The numbers that follow are not calculations or measurements: all are machine-learned estimates of what the specified method would give. Some random noise has been added.

Here the total binding energy (energy released on assembling the neutral cluster from isolated neutral defects) for a vacancy with three C and one Bi on neighbouring lattice sites in germanium is given by estimated HSE06 as 2.4 eV.
Note on a defect pair in germanium with C substituting for Ge next to Re occupying one Ge site: pair binding strength (energy by which the neutral pair lies below its separate neutral constituents) with estimated HSE06 is about 0.9 eV.
Using estimated r2SCAN, we find that the best-site segregation energy (interface minus semiconductor interior) for Ge occupying one Si site at the boundary between Si(111) and a film of PdGe (remark: an idealized interface) is -0.1 eV.
The estimated r2SCAN+rVV10 result for the work of separation (relaxed separated slabs minus the joined interface, per unit area, with the impurity on its preferred side) of Rh(111) bonded to Hf-ended orthorhombic perovskite-type SrHfO3(101) with an amount of F equivalent to 1/2 ML in between (remark: this method failed a lab check: a work of adhesion's change between two substrates) is 1.97 J/m².
We report the estimated HSE06 neutral-pair binding energy for an extra Ni atom on the monolayer taken up by a single Mo vacancy in monolayer MoSe2 as 4.16 eV.
The estimated HSE06 functional places the neutral complex binding energy for the nearest-neighbour pair of Sr occupying one Cd site and a vacant Cd site in CdTe (F-43m) at 0.57 eV.
[estimated r2SCAN] The interface segregation energy (lowest-energy interface site minus semiconductor bulk site) for Zn on the Si sublattice at the buried interface of HfGe (FeB type)-covered Si(110) (remark: an idealized interface) is -1.61 eV.
Applied to an interstitial Na atom in the interfacial region of Ta2Co/Si(111) (remark: an idealized interface), estimated r2SCAN gives the interface segregation energy (lowest-energy interface site minus semiconductor bulk site) as about -2.17 eV.
For tetragonal SrTiO3 with an empty O lattice site sitting right next to one C atom in place of a host Ti atom, the binding energy (neutral pair relative to its separate neutral parts, positive if bound) at the estimated HSE06 level of theory is 1.3 eV.
